Approximate values from a learned model.

With ML-r2SCAN, we obtain for BAs (110) contacted by ScNi₂Ga an interface energy of 0.4 J/m².

Calculations on the (061) face of Bi₅Ca (space group Cmmm, orthorhombic) with ML-r2SCAN yield a surface energy of 0.3 J/m².

With ML-r2SCAN+rVV10, we obtain for monolayer ZrNCl on graphite a unrelaxed work of separation of 0.3 J/m².

With ML-r2SCAN, we obtain for Mn3Ti on amorphous HfSiO4 with 2 O/nm² between them (remark: a learned potential made the glass; this method failed a lab check) an effective work function of 4.2 eV.